Estimated by a model fitted to DFT

Co2Si (101) (Pnma)/InP (111)B (F-43m) interface by estimated r²SCAN+rVV10 (remark: this method failed a lab check: work of separation) => work of separation 3.13 J/m²
TbMg (100) (Pm-3m)/Ta3N5 (110) (Cmcm) interface by estimated r²SCAN+rVV10 (remark: this method failed a lab check: work of separation) => work of separation 3.12 J/m²